Estimates, from a fitted model

# ML-estimated bulk modulus [GPa]
Zn0.96Sr0.0009Cu0.0291Co0.01CO3: 127
AgTbSe2: 56
YRh3: 164
Zn0.0768Mn0.8832Cu0.03Pb0.01CO3: 109
RuC2: 318
Pt1.58Sn2.42: 117
Sm2NiSnO6: 170
Sr0.48Yb0.075Er0.015F2.52: 29.3